Machine-learning estimates, not calculations

hexagonal La2O3 (space group P-3m1), Al on La's site next to W on La's site by ML-estimated hybrid DFT (HSE06) (remark: shallow levels aren't counted) → transition level above valence band (+2/+1) 3.02 eV
4H-SiC (space group #186), defect pair of substitutional phosphorus on the carbon site and substitutional chlorine on the silicon site by estimated hybrid DFT (HSE06) (remark: shallow levels aren't counted) → transition level above valence band (+4/+3) 0.07 eV
HfO2 (space group Pca21), La on Hf's site next to Te on O's site by ML-hybrid DFT (HSE06) → binding energy (positive if they attract) (between neutral defects) 1.69 eV
GeO2 (space group P42/mnm), N migration by the interstitial mechanism, rutile, charge +3 by ML-estimated hybrid DFT (HSE06) → migration barrier 1.64 eV